Rough figures, taken from calculations and perturbed at random.

Within the approximate DFT-HSE06 approximation, the binding energy (positive if they attract) (between neutral defects) for an oxygen–sulfur defect pair (O_i–S_O) in beta-gallium sesquioxide (No. 12) takes the value 1.5 eV.
With the approximate DFT-HSE06 functional, the binding energy (positive if they attract) (between neutral defects) for a silicon–germanium defect pair (Si_Al–Ge_Al) in α-aluminum(III) oxide (No. 167) works out to about 3.08 eV.
Approximate DFT-HSE06 puts the binding energy (positive if they attract) (between neutral defects) for Si on Zr's site next to Si on Zr's site in monoclinic ZrO2 (P21/c) at about 0.4 eV.
Result for a vacancy–zinc defect pair (V_As–Zn_Ga) in CuAu-I ordered InGaAs2 (No. 115, atomically ordered alloy), approximate DFT-HSE06 level, binding energy (positive if they attract) (between neutral defects): about 1.10 eV.
For a system consisting of a carbon–aluminum defect pair (C_N–Al_Si) in beta-trisilicon tetranitride (No. 176), the approximate DFT-HSE06 binding energy (positive if they attract) (between neutral defects) is 1.2 eV.
According to approximate DFT-HSE06, the binding energy (positive if they attract) (between neutral defects) for Ca on Ga's site next to interstitial F in wurtzite GaN (P63mc) (remark: Ca_Ga–F_i(0) can rearrange into a lower defect; Ca_Ga–F_i can rearrange into a lower defect; F_i can rearrange into a lower defect) equals 1.5 eV.
Our approximate DFT-HSE06 estimate of the binding energy (positive if they attract) (between neutral defects) for Sn on Hf's site next to Sn on Hf's site in monoclinic HfO2 (P21/c) is 0.1 eV.
Using approximate DFT-HSE06, we find that the binding energy (positive if they attract) (between neutral defects) for a vacancy–nitrogen defect pair (V_Zn–N_Te) in zinc-blende ZnTe (remark: N_Te–v_Zn can rearrange into a lower defect) is 0.33 eV.
The binding energy (positive if they attract) (between neutral defects) obtained with approximate DFT-HSE06 for a hafnium–carbon defect pair (Hf_Si–C_Si) in α-quartz silicon(IV) oxide (remark: C_Si–Hf_Si can rearrange into a lower defect) is 0.2 eV.
Here the binding energy (positive if they attract) (between neutral defects) for a germanium–germanium defect pair (Ge_In–Ge_In) in c-diindium trioxide is given by approximate DFT-HSE06 as -0.41 eV.
Checked the approximate DFT-HSE06 binding energy (positive if they attract) (between neutral defects) for a vacancy–magnesium defect pair (V_O–Mg_Sc) in bixbyite scandium sesquioxide and got 4.1 eV.
Density functional theory with approximate DFT-HSE06 puts the binding energy (positive if they attract) (between neutral defects) for In on Hf's site next to interstitial H in monoclinic HfO2 (P21/c) at about 5.22 eV.
